Within ML-r²SCAN+rVV10, monoclinic YVMoC$_{3}$ (space group Cm) is found to have an elastic shear modulus of 132 GPa.
Within ML-r²SCAN, tetragonal Ba$_{8}$Pt$_{23}$HfO$_{32}$ (space group I$\bar{4}$m2) is found to have an elastic shear modulus of 62 GPa.
Within ML-r²SCAN, hexagonal Cu$_{2}$ZrSn (space group P6$_{3}$/mmc) is found to have an elastic shear modulus of 57 GPa.
monoclinic Mg$_{2}$TeSe (space group P2/m) was studied in ML-r²SCAN+rVV10, where its elastic shear modulus equals 23 GPa.
Within ML-r²SCAN, tetragonal Ti$_{2}$NbAs$_{3}$ (space group I4/mmm) is found to have an elastic shear modulus of 71 GPa.
tetragonal Zn$_{2}$AuInS$_{4}$ (space group I$\bar{4}$2m) was studied in ML-r²SCAN, where its elastic shear modulus equals 24 GPa.
UFeS₃ (space group Pnma, No. 62) was studied in ML-r²SCAN, where its elastic shear modulus equals 41 GPa.
Within ML-r²SCAN, chalcopyrite ZnSiSb$_{2}$ is found to have an elastic shear modulus of 35 GPa.
trigonal Sc$_{3}$Rh$_{7}$P$_{4}$ (space group P$\bar{3}$m1) was studied in ML-r²SCAN+rVV10, where its elastic shear modulus equals 86 GPa.
ZrCo5RuO14 (space group P-31m) was studied in ML-r²SCAN, where its elastic shear modulus equals 100 GPa.
Within ML-r²SCAN, monoclinic CuPd$_{5}$Se$_{8}$ (space group C2/m) is found to have an elastic shear modulus of 22 GPa.
Within ML-r²SCAN, BiP2O7 (space group P21/c) is found to have an elastic shear modulus of 27 GPa.